Estimates from a network trained on simulations for possibly hypothetical materials (not first-principles results):

[ML-r²SCAN+rVV10] Fm-3m SrCl2(111)/Fm-3m GeTe(100) interface (remark: this method failed a lab check): ideal work of separation = 0.24 J/m²